{"compound": "P-3m1 Sc2C(0001) on F-43m BAs(100), fit 3", "method": "ML-r²SCAN+rVV10 with HSE06 band edges", "remark": "this method failed a lab check", "n-SBH [eV]": 1.19}
{"compound": "AlIn5La", "space_group": "P4/mmm", "method": "ML-r²SCAN+rVV10", "bulk elastic modulus [GPa]": 55}
{"compound": "film of VPt2 on ZnO(000-1)", "method": "ML-r²SCAN with HSE06 band edges", "remark": "this method failed a lab check", "n-SBH [eV]": 0.25}
{"compound": "SiGe (Ge content 50%)/SiGe (Ge content 25%) interface grown on Ge(001)", "method": "ML-HSE06 with spin–orbit coupling", "remark": "this method failed a lab check", "valence band step from the second layer to the first layer [eV]": 0.11}
{"compound": "BaBiCsO5Ra", "space_group": "P-6m2", "method": "ML-HSE06", "estimated E_g [eV]": 2.73}
{"compound": "Cd2Co", "space_group": "Imma", "method": "ML-r²SCAN", "bulk elastic modulus [GPa]": 76}
{"compound": "amorphous 62.1WO3·23SiO2·8Ga2O3·6.9In2O3", "method": "ML-r²SCAN with HSE06's shift", "remark": "a learned potential made the glass; this method failed a lab check", "estimated E_Tauc [eV]": 4.26}
{"compound": "TiN(100)/HfSe2 monolayer junction", "method": "ML-r²SCAN+rVV10 with HSE06 band edges", "remark": "this method failed a lab check", "n-SBH [eV]": 0.14}
{"compound": "film of P6_3mc AlN(10-10) on P4_2/mbc PdSe(100)", "method": "ML-r²SCAN+rVV10 with HSE06 band edges", "valence band step from the substrate to the film [eV]": -1.32}
{"compound": "MgZnO (Mg content 18.75%)/MgZnO (Mg content 6.25%) interface grown on AlN(0001)", "method": "ML-HSE06 with spin–orbit coupling", "remark": "this method failed a lab check", "valence band step from the second layer to the first layer [eV]": -0.12}
{"compound": "distrontium titanate (Sr2TiO4)", "space_group": "I4/mmm", "system": "(001) surface, from the bulk band edges", "method": "ML-HSE06", "ionization potential (IP) [eV]": 4.72}
{"compound": "SrZrO3/KNbO3 interface grown on BaSnO3(001)", "method": "an ML model of a dielectric-dependent hybrid with spin–orbit coupling", "remark": "this method failed a lab check", "valence band step from the second layer to the first layer [eV]": -0.72}